Estimated by a model fitted to DFT

## monoclinic HfO2, nearest-neighbour pair of a single Cr interstitial and F at an interstitial site
estimated HSE06 results
binding energy of the +2 complex: 1.09 eV

## 3C-SiC, Bi_C with a neighbouring V_C [0]
ML-r2SCAN results
long-range migration barrier: 5.99 eV